Estimates, from a fitted model

UCoAu has a room-temperature ML-estimated atomic volume of 17.3 Å³.